L12 VRh₃(100) on top of tetragonal Pr₂O₂Te(101) by ML-r²SCAN+rVV10 with HSE06 band edges (remark: this method failed a lab check; 4f levels left out) → ΦBn 0.81 eV
LiO₄RhTi (space group Imma, No. 74) by ML-hybrid DFT (HSE06) → estimated energy band gap 2.72 eV
Ba₂LaTe₅Ti (space group Cmc2₁, No. 36) by ML-r²SCAN+rVV10 → B0 34.1 GPa
cobalt-iron-boron metallic glass (85 at.% Co, 6 at.% Fe and 9 at.% B) by ML-DFT (r2SCAN) (remark: a learned potential made the glass) → mass density 8.60 g/cm^3